All values below are estimates from a machine-learned model of what the named method would give, not calculations or measurements. Some random noise has been added.

Entry for a manganese–carbon defect pair (Mn_{i}–C_{Si}) in silicon-I: surrogate HSE06 binding energy (positive if they attract) (between neutral defects) = 0.54 eV.
According to surrogate HSE06, the binding energy (positive if they attract) (between neutral defects) for Pd on Ge's site next to interstitial Cr in diamond-cubic Ge (Fd-3m) equals 1.6 eV.
The Eb (> 0 is attractive) for neutral pair from neutral constituents for In_Si-Sᵢ in zinc-blende Si₀.₅Ge₀.₅ (F4̄3m, cubic, long-range-ordered alloy), according to surrogate HSE06, is 0.7 eV.
As for Ni at an interstitial site paired with vanadium at an interstitial site in diamond cubic silicon, the pairing energy for neutral pair from neutral constituents (energy cost of separating the pair) with surrogate HSE06 comes out at 0.9 eV.
We consider a pair made of substitutional O and N in an interstitial position in diamond cubic Si, for which the surrogate HSE06 E$_b$ for neutral defects (energy cost of separating the pair) is about 2.5 eV.
Evaluating the binding energy E_b (neutral pair from neutral constituents, isolated defects minus complex) for the Na-Y pair (Na_Si–Y_Ge) in zinc-blende SiGe (atomically ordered alloy) with surrogate HSE06 gives 3.1 eV.
For the sequential binding energy (energy with which the preformed neutral cluster holds one further neutral interstitial) for the S interstitial held at a vacancy decorated with four Se on adjacent substitutional sites in diamond-cubic Ge (Fd-3m), the surrogate HSE06 value is 1.1 eV.
Checked the surrogate HSE06 E_bind for neutral defects (positive if bound) for substitutional chlorine adjacent to zinc in an interstitial position in diamond cubic silicon (Fd-3m, #227) and got 2.8 eV.
Entry for the complex formed by a B interstitial and Be on the Si site in zinc-blende SiGe (alloy with ordered site occupancy): surrogate HSE06 binding energy (positive if they attract) (between neutral defects) = 1.8 eV.
System: Cd on Si's site next to Ta on Si's site in zinc-blende SiGe (F-43m, an ordered alloy); functional: surrogate HSE06; complex binding energy (isolated defects minus complex) for neutral pair from neutral constituents: about 1.0 eV.
Note on a cluster of one Be and three Sn substituted next to a vacancy in α-germanium: total neutral-cluster binding energy with surrogate HSE06 is 2.22 eV.
The pair binding energy (neutral defects, isolated defects minus complex) that surrogate HSE06 assigns to Pd in an interstitial position adjacent to a substitutional Cl atom in diamond cubic silicon is 1.8 eV.
Using surrogate HSE06, we find that the interstitial trapping energy (energy before capture minus energy after, neutral charge states throughout) for the Se4V complex in diamond cubic Si (Fd-3m) after capturing an extra Li atom between lattice sites is 1.64 eV.
Property: association energy (neutral pair from neutral constituents, > 0 is attractive); system: Li on Si's site next to Mo on Si's site in diamond cubic Si (Fd-3m); surrogate HSE06 value: about 2.5 eV.
